Machine-learning estimates for possibly hypothetical materials (not simulated directly)

ML-r2SCAN predicts that the point defect Va_Ag^{0} in orthorhombic IrAuAg2S4 (space group Pbam) (silver-rich environment) has a formation energy E_f of 0.9 eV.
ML-r2SCAN predicts that the point defect Va_O^{0} in monoclinic VLuO4 (space group P2/c) (oxygen-rich environment) has a formation energy E_f of 3.7 eV.
ML-r2SCAN gives the point defect Va_Si^{0} in orthorhombic ordered HfGe0.5Si0.5 (space group Amm2) (silicon-rich environment) a formation energy E_f of 2.3 eV.
ML-r2SCAN predicts that the point defect Va_S^{0} in orthorhombic PdBi3Ge2S11 (space group Pnnn) (sulfur-rich environment) has a formation energy E_f of 0.1 eV.